Key facts about CuAs2O6
• ML-estimated formation enthalpy: -1.26 eV/atom